ML estimates for real and hypothetical materials

[ML-r2SCAN with HSE06 band edges] PdTe–AlGaN2(10-10) interface (remark: this method failed a lab check): electron barrier = 2.20 eV
[ML-r2SCAN+rVV10] Cs2Cu2TiSe4 (P42/mcm): electron effective mass = 1.02 m_e